Surrogate-model predictions (not calculations)

VCdInAg2SnTe8 (I-4) was studied in ML-HSE, where its estimated band gap equals 0.9 eV.
Within ML-HSE, CaHg2ZnTe4 (No. 82) is found to have an estimated band gap of 1.4 eV.
Ba2Te4SnSb3 (P-4m2) was studied in ML-HSE, where its estimated band gap equals 0.0 eV.
Within ML-HSE, Ba2Mg2CaTi5O15 (Pm) is found to have an estimated band gap of 3.8 eV.
ordered MnAs0.5P0.5 (No. 51) was studied in ML-HSE, where its estimated band gap equals 0.0 eV.
C12H14Br2N2O4Zn (No. 2) was studied in ML-HSE, where its estimated band gap equals 3.8 eV.
Within ML-HSE, KAlNiO3 (No. 160) is found to have an estimated band gap of 4.3 eV.
K13S3ClF6 (No. 141) was studied in ML-DD-r²SCANH, where its estimated band gap equals 5.1 eV.
Within ML-HSE, Ca6Sb2ON (No. 225) is found to have an estimated band gap of 0.0 eV.
Within ML-HSE, Hf2CoSeS3 (No. 67) is found to have an estimated band gap of 0.1 eV.
Na6CdBr6Cl2 (No. 225) was studied in ML-G0W0 with spin-orbit coupling, where its estimated band gap equals 6.1 eV.
Ti5CrO13 (C2) was studied in ML-HSE, where its estimated band gap equals 2.5 eV.
Within ML-HSE, Li3NiCo3O8 (R-3m) is found to have an estimated band gap of 2.7 eV.
Nb3PoCl7 (P3m1) was studied in ML-HSE, where its estimated band gap equals 1.4 eV.
Cu2CdSiSe4 (No. 111) was studied in ML-HSE, where its estimated band gap equals 1.4 eV.
Within ML-HSE, Cs3NpO2Cl4 (C2/c) is found to have an estimated band gap of 3.6 eV.